Estimates for ideal, clean interfaces

Formula	Functional	Remark	Interfacial work of separation [J/m^2]
Cu3Au(111) on SiO2(110) (rutile structure)	ML-predicted r2SCAN+rVV10	this method failed a lab check: a work of adhesion's change between two substrates	0.7
Pd3S(001) (Cmcm)/SrPd5(10-10) (P6/mmm) interface	ML-predicted r2SCAN+rVV10	-	2.7
SrN2O6(100) (Pa-3)/BaWO4(112) (I41/a) interface	ML-predicted r2SCAN+rVV10	-	0.8
P42/mnm RuO2(100) on F-43m TaRuSb(110)	ML-predicted r2SCAN+rVV10	this method failed a lab check: work of separation	3.4
InPO4(010) (Cmcm)/NaMgAs(101) (P4/nmm) interface	ML-predicted r2SCAN+rVV10	-	1
SrN2O6(100) (Pa-3)/GdGaO3(100) (Pnma) interface	ML-predicted r2SCAN+rVV10	-	1
YZn(111) (Pm-3m)/MoSe2(0001) (P63/mmc) interface	ML-predicted r2SCAN+rVV10	this method failed a lab check: work of separation	1.2
Im-3m Na(100) on P63/mcm Y5Si3(10-10)	ML-predicted r2SCAN+rVV10	-	0.9
LuRh2(111) (Fd-3m)/Pd2Ge(10-10) (P-62m) interface	ML-predicted r2SCAN+rVV10	-	3.5
P4mm BaTiO3(210) on P63/mmc BaAgP(0001)	ML-predicted r2SCAN+rVV10	-	1
CaGeN2(001) (I-42d)/Mg2Si(111) (Fm-3m) interface	ML-predicted r2SCAN+rVV10	-	1.5
HfTe3(001) (P21/m)/W(110) (Im-3m) interface	ML-predicted r2SCAN+rVV10	-	1.8
Pmn21 AgCd2GaS4(110) on Fm-3m CaO(100)	ML-predicted r2SCAN+rVV10	-	0.5
CrB4(001) (Pnnm)/SrMg2N2(10-11) (P-3m1) interface	ML-predicted r2SCAN+rVV10	this method failed a lab check: work of separation	1.5
Sr(001) on top of LaGaO3(100)	ML-predicted r2SCAN+rVV10	this method failed a lab check: a work of adhesion's change between two substrates	1.6
DyH2(110) (Fm-3m)/Pt(100) (Fm-3m) interface	ML-predicted r2SCAN+rVV10	-	3.6
YRh2(111) (Fd-3m)/CoSi2(110) (Fm-3m) interface	ML-predicted r2SCAN+rVV10	-	3.4
ZrRu(110) (Pm-3m)/NdHg(110) (Pm-3m) interface	ML-predicted r2SCAN+rVV10	-	2.7
Cu3Sn(001) (Pmmn)/PtSn(10-10) (P63/mmc) interface	ML-predicted r2SCAN+rVV10	-	2.2
P42/mnm MoO2(101) on Fm-3m CoSi2(111)	ML-predicted r2SCAN+rVV10	-	2.1
La(001) on LiGaO2(010) (β-NaFeO2 structure)	ML-predicted r2SCAN+rVV10	this method failed a lab check: a work of adhesion's change between two substrates	2.2
CaMg2N2(10-11) (P-3m1)/TlInTe2(110) (I4/mcm) interface	ML-predicted r2SCAN+rVV10	-	0.6
ScNi2(111) (Fd-3m)/Li2CeP2(0001) (P-3m1) interface	ML-predicted r2SCAN+rVV10	this method failed a lab check: work of separation	1.9
CoSi(111) (P213)/CsICl2(01-12) (R-3m) interface	ML-predicted r2SCAN+rVV10	this method failed a lab check: work of separation	1.3
TaSi2(10-10) (P6422)/LaScO3(100) (Pnma) interface	ML-predicted r2SCAN+rVV10	this method failed a lab check: work of separation	1.8
Y3Ge5(010) (Fdd2)/Hf3Si2(100) (P4/mbm) interface	ML-predicted r2SCAN+rVV10	-	2.6
Ti5Al2C3(0001) (R-3m)/TiB2(10-12) (P6/mmm) interface	ML-predicted r2SCAN+rVV10	-	4.7
BaS(100) (Fm-3m)/PbSe(110) (Fm-3m) interface	ML-predicted r2SCAN+rVV10	-	0.5
KBr(110) (Fm-3m)/LaInO3(100) (Pnma) interface	ML-predicted r2SCAN+rVV10	-	0.5
NdHg(111) (Pm-3m)/IrSi(010) (Pnma) interface	ML-predicted r2SCAN+rVV10	-	3
ThIr5(11-21) (P6/mmm)/FePt(100) (P4/mmm) interface	ML-predicted r2SCAN+rVV10	-	4.8
Fm-3m LaS(100) on Cmce CoGe2(111)	ML-predicted r2SCAN+rVV10	-	1.7